A fitted model's guesses for known or invented materials (not first-principles results).

[ML-r²SCAN] CsNdZnTe3 in Cmcm, orthorhombic: bulk modulus B_0 = 17.4 GPa